Surrogate-model predictions

hexagonal lanthanum(III) oxide, N substitutional on O adjacent to a Na substitutional on La; ML-DFT-HSE06; binding energy E_b (positive means attraction) for N_O⁻¹ + Na_La⁻² ⇌ (N_O–Na_La)⁻³: -0.44 eV